Estimated by a model fitted to DFT

1. θ-Al2O3, W at a site normally held by Al and an interstitial Li atom side by side: ML-predicted HSE06 binding energy (positive if they attract) (between neutral defects) 1.8 eV
2. diamond cubic Si, 1NN complex of one Ag atom in place of a host Si atom with Ge occupying one Si site: ML-estimated HSE06 binding energy evaluated at the valence band's top 0.14 eV
3. zinc-blende ZnTe, Hf in place of one Zn atom next to substitutional O on the Te sublattice: estimated HSE06 binding energy with the Fermi level at the conduction band's bottom 0.62 eV
4. quartz-type GeO2, interstitial Cr next to interstitial Cr: ML-predicted HSE06 stabilization energy of the pair in Cr_i(0) + Cr_i(+1) → Cr_i–Cr_i(+1) 1.35 eV
5. HfO2 [Pca21], nearest-neighbor pair of a Na interstitial and a Be atom at an interstitial site: ML-estimated HSE06 pair binding energy at total charge +1 0.21 eV
6. zinc-blende GaAs, Sc in place of one Ga atom beside Mg in place of one Ga atom: surrogate HSE06 binding energy for E_F pinned at the conduction band's bottom 0 eV
7. zinc-blende GaP, nearest-neighbor pair of hafnium on the gallium site and a beryllium atom occupying a gallium site: ML-HSE06 binding energy (positive if they attract) (between neutral defects) 2.64 eV
8. bixbyite In2O3, complex of a F_i interstitial and an O_i interstitial: ML-estimated HSE06 energy released by the reaction F_i(-1) + O_i(+1) → F_i–O_i(0) 0.73 eV
9. In0.5Ga0.5As, with In and Ga in alternate (001) planes (the real alloy is mostly random), substitutional C on the Ga sublattice paired with a P atom occupying a Ga site: ML-estimated HSE06 complex binding energy for total charge +1 0.42 eV
10. cubic BN, nearest-neighbor pair of an extra, interstitial Fe atom and In at a B site: ML-estimated HSE06 binding energy in the neutral charge state 0.42 eV
11. HfZrO4 [Pc], In at a Zr site paired with N in place of one O atom, an ordered alloy: surrogate HSE06 E_B (neutral) 1.67 eV
12. wurtzite ZnO, Se in place of one O atom next to Te at an O site: ML-estimated HSE06 defect-pair binding energy for Se_O(0) + Te_O(+2) → Se_O–Te_O(+2) 0.7 eV
13. baddeleyite (ZrO2), Sr_Zr substitutional defect immediately neighbouring Be occupying one Zr site: ML-estimated HSE06 binding energy (positive if they attract) (between neutral defects) 1.87 eV
14. rhombohedral LaAlO3, calcium at a lanthanum site paired with niobium replacing a lanthanum atom: surrogate HSE06 binding energy of the +2 complex 0.24 eV
15. beta-Si3N4 [P63/m], nearest-neighbor pair of Mn replacing a Si atom and Ge substituting for Si: ML-estimated HSE06 binding energy of the +1 complex 0.02 eV
16. SiGe, ordered as zinc blende (the real alloy is random), first-neighbour pair formed by substitutional Be on the Ge site and a single P atom replacing Si: ML-HSE06 complex binding energy with E_F at the valence band's top 0.92 eV